Surrogate-model predictions

With estimated r²SCAN+rVV10, we obtain for tetragonal MnIr(110) covered by trigonal PtSe2(0001) a work of separation of 1.82 J/m². Calculations on P-3m1 PtTe2(0001) on Pnma SrY2O4(001) with estimated r²SCAN+rVV10 (remark: this method failed a lab check: work of separation) yield a work of separation of 0.53 J/m². With estimated r²SCAN+rVV10, we obtain for cubic TmIn3(100) covered by hexagonal TaSi2(10-11) a work of separation of 2.36 J/m². With estimated r²SCAN+rVV10, we obtain for rhombohedral Ga2O3(0001) covered by orthorhombic Cu3Ge(100) (remark: this method failed a lab check: work of separation) a work of separation of 0.98 J/m². With estimated r²SCAN+rVV10, we obtain for P6/mmm SrAg5(10-10) on Pnma Nb2C(100) a work of separation of 2.49 J/m². Calculations on P63/mmc PdTe(10-11) on Fm-3m Ag(100) with estimated r²SCAN+rVV10 yield a work of separation of 1.44 J/m². With estimated r²SCAN+rVV10, we obtain for Nb(110) on Al-ended Ti2AlN(0001) (211 MAX structure) (remark: this method has passed no lab check, and failed one on pairs that react) a work of separation of 3.74 J/m². Calculations on Pm-3m CuAu3(111) on P63/mmc TaS2(0001) with estimated r²SCAN+rVV10 yield a work of separation of 1.03 J/m². With estimated r²SCAN+rVV10, we obtain for orthorhombic PtGe2(110) covered by rhombohedral Ni3Se2(01-12) a work of separation of 1.36 J/m². With estimated r²SCAN+rVV10, we obtain for P63/mcm Zr5Si3(10-10) on F-43m LuNiSb(110) (remark: this method failed a lab check: work of separation) a work of separation of 2.79 J/m². With estimated r²SCAN+rVV10, we obtain for P42/nmc Nb4O5(100) on P6/mmm YB2(10-11) a work of separation of 3.72 J/m². Calculations on tetragonal AlInP2(100) [zincblende (110)] covered by cubic ScAuSn(110) with estimated r²SCAN+rVV10 yield a work of separation of 1.52 J/m². With estimated r²SCAN+rVV10, we obtain for monoclinic TaON(100) covered by cubic DyH2(110) (remark: this method failed a lab check: work of separation) a work of separation of 1.73 J/m². Calculations on P63/mmc Ti2AlN(0001) on I-42d CuBSe2(101) with estimated r²SCAN+rVV10 (remark: this method failed a lab check: work of separation) yield a work of separation of 2.96 J/m². Calculations on Pm-3m FeNi3(111) on P63/mmc Sr(0001) with estimated r²SCAN+rVV10 yield a work of separation of 2.33 J/m². With estimated r²SCAN+rVV10, we obtain for cubic BAs(110) covered by hexagonal NbGe2(10-10) (remark: this method failed a lab check: work of separation) a work of separation of 2.5 J/m². With estimated r²SCAN+rVV10, we obtain for cubic SnF3(100) covered by cubic ZrIr3(100) (remark: this method failed a lab check: work of separation) a work of separation of 1.43 J/m². Calculations on cubic Co2FeSi(111) covered by tetragonal MoO2(001) with estimated r²SCAN+rVV10 yield a work of separation of 3.16 J/m². With estimated r²SCAN+rVV10, we obtain for rhombohedral AgScO2(11-20) covered by tetragonal MoO2(100) (remark: this method failed a lab check: work of separation) a work of separation of 0.85 J/m². With estimated r²SCAN+rVV10, we obtain for trigonal Er2O2Se(0001) covered by triclinic Te3SeO8(001) a work of separation of 0.59 J/m². With estimated r²SCAN+rVV10, we obtain for cubic V3Si(110) covered by trigonal Ta2N(0001) a work of separation of 5.04 J/m². Calculations on orthorhombic Mo2C(010) covered by cubic Rh(111) with estimated r²SCAN+rVV10 yield a work of separation of 5.2 J/m². Calculations on Im-3m Ta(110) on P-4m2 CdZnTe2(100) [zincblende (110)] with estimated r²SCAN+rVV10 (remark: this method failed a lab check: work of separation) yield a work of separation of 1.93 J/m². With estimated r²SCAN+rVV10, we obtain for P-3m1 MgAl2C2(0001) on P63/m Si3N4(11-20) a work of separation of 1.5 J/m².